A fitted model's guesses for real and hypothetical materials (not calculations).

Calculations on MgN$_{2}$Cl$_{2}$ (C2/m, #12) with ML-r2SCAN+rVV10 yield a hole effective mass m$_{h}$* of 4.9 m₀.